Cu(111)/Ta2C(0001) interface by ML-r2SCAN+rVV10 (remark: this method failed a lab check) => work of separation 4.43 J/m²
Nb(110)/CaCO3(10−14) interface by ML-r2SCAN+rVV10 (remark: this method failed a lab check) => work of separation 0.89 J/m²
CuZn(110)/Li2CO3(001) interface by ML-r2SCAN+rVV10 (remark: this method failed a lab check) => work of separation 0.34 J/m²
Tl(0001) on OsO2(110) (rutile structure) by ML-r2SCAN+rVV10 (remark: this method failed a lab check) => work of separation 1.53 J/m²
Nb(110)/Mo2C(101) interface by ML-r2SCAN+rVV10 (remark: this method failed a lab check) => work of separation 4.69 J/m²
Ru(0001)/YTaO4(010) interface by ML-r2SCAN+rVV10 (remark: this method failed a lab check) => work of separation 1.00 J/m²
Na(110)/YVO4(110) interface by ML-r2SCAN+rVV10 (remark: this method failed a lab check) => work of separation 0.77 J/m²
NiAl(110)/Pd2Si(11−21) interface by ML-r2SCAN+rVV10 (remark: this method failed a lab check) => work of separation 2.98 J/m²
CoAl(110) on Ta3N5(011) (pseudobrookite structure) by ML-r2SCAN+rVV10 (remark: this method failed a lab check) => work of separation 1.76 J/m²
Cr(110)/WO2(111) interface by ML-r2SCAN+rVV10 (remark: this method failed a lab check) => work of separation 2.60 J/m²
Pd(111)/β-silicon nitride-structured Si3N4(10−10) interface by ML-r2SCAN+rVV10 (remark: this method failed a lab check) => work of separation 2.49 J/m²
W(110) on RhSi(001) (FeSi structure) by ML-r2SCAN+rVV10 (remark: this method failed a lab check) => work of separation 4.37 J/m²
CuZn(110)/ZnAl2O4(001) interface by ML-r2SCAN+rVV10 (remark: this method failed a lab check) => work of separation 0.73 J/m²
In(101)/ZnAl2O4(001) interface by ML-r2SCAN+rVV10 (remark: this method failed a lab check) => work of separation 0.52 J/m²
Mg(0001)/La2O3(0001) interface by ML-r2SCAN+rVV10 (remark: this method failed a lab check) => work of separation 0.72 J/m²
Pd(001) on NiSi(011) (MnP structure) by ML-r2SCAN+rVV10 (remark: this method failed a lab check) => work of separation 4.16 J/m²